Machine-learning estimates for known or invented materials:

formula; space group; functional; mean linear thermal expansion at 300 K by r2SCAN [10⁻⁶/K]
CsEuO2; P63/mmc; ML-r²SCAN, quasi-harmonic to first order; 13.4